Zr3Ag gate on a-Al2O3, with 7 interfacial O atoms per nm² by ML-r2SCAN meta-GGA (remark: a learned potential made the glass) → unrelaxed work of separation 2.71 J/m²
Ga2Ti2O7 in I4/m, interstitial gallium (Ga(i)) by ML-r2SCAN with HSE06 band edges (remark: further charges may be stable) → transition level above valence band (+1/0) 3.98 eV
largely disordered MgTc gate on a-Al2O3 by ML-r2SCAN meta-GGA (remark: a learned potential made the glass; this method failed a lab check) → effective work function 3.43 eV
YCo(BO3)2 in C2/c by ML-r2SCAN+U → mean electron effective mass 6.5 electron masses
amorphous As35Li9Se56 by ML-r2SCAN+rVV10 (remark: a learned potential made the glass) → formation energy -0.13 eV/atom
lanthanum tristannide contact on SiGe(001) by ML-r2SCAN with HSE06 band edges (remark: this method failed a lab check) → electron barrier 0.44 eV
(001)-oriented S2C surface in Pbcn by ML-r2SCAN meta-GGA → surface energy 0.04 J/m²
CuCr2O4 in I41/amd by ML-HSE06, on the structure from r2SCAN+U → electronic permittivity 5.47
LaIBr in Cmcm by ML-HSE06 hybrid DFT → predicted band gap 0.00 eV
AmScBr3 in C2/m by ML-r2SCAN+rVV10 → mean lattice thermal conductivity with one isotope of each element at 300 K by the Boltzmann equation in r2SCAN 1.48 W/(m K)
SrBa2 in I41/amd by ML-r2SCAN meta-GGA → predicted band gap 0.00 eV
glassy Si0.61Y0.33Ti0.06O1.06N0.52 by ML-r2SCAN meta-GGA (remark: a learned potential made the glass) → formation energy -2.56 eV/atom
(001)-oriented Ga4CO8 surface in C2/m, from the bulk band edges by ML-HSE06 hybrid DFT → ionization potential 9.43 eV
orthorhombic disilicon dinitride oxide (100)/orthorhombic red lead (110) heterojunction by ML-r2SCAN+rVV10 with HSE06 band edges → valence offset (film less substrate) -1.57 eV
Sr2SnF8 in C2/m by ML-r2SCAN meta-GGA → mean electron effective mass 0.80 electron masses
glassy Te50Ge27Sb23 by ML-r2SCAN+rVV10 (remark: a learned potential made the glass) → density 5.71 g/cm³
glassy P2O5-doped La2O3 (8 mol% P2O5) by ML-r2SCAN+rVV10 (remark: a learned potential made the glass) → formation energy -3.63 eV/atom
(11-20)-oriented Li10Al10Te3Se15S2 surface in R3 by ML-r2SCAN meta-GGA → surface energy 0.52 J/m²
BaYCuTe2Se in Cmcm by ML-HSE06 hybrid DFT → electronic permittivity 7.35
In dissolved in Ni at 600 K by ML-r2SCAN meta-GGA → free energy of segregation to grain boundaries -0.74 eV
Na4Li2Os3S5O10 in P-42m, interstitial O, in the growth that favours it most by ML-r2SCAN with HSE06 band edges (remark: further charges may be stable) → formation energy with Fermi level in mid gap 1.32 eV
InGa4S7 in Pmn21 by ML-r2SCAN+rVV10 → predicted band gap 0.63 eV
cubic barium sulfide (100) with a cubic FeNi3(110) overlayer, lattice match 2 by ML-r2SCAN+rVV10 with HSE06 band edges (remark: this method failed a lab check) → electron barrier 0.46 eV
orthorhombic zinc monoantimonide (001) on monoclinic zirconia(110) by ML-r2SCAN+rVV10 (remark: this method failed a lab check) → work of separation 0.75 J/m²